Estimated by a model fitted to DFT

formula & method & work of separation per unit area [J/m2] \\
\hline
cubic aluminum arsenide (110)/cubic lithium orthoniobate (110) junction & ML-r2SCAN+rVV10 & 0.84 \\
cubic aluminum(100)/hexagonal lutetium(101̄0) junction & ML-r2SCAN+rVV10 & 2.79 \\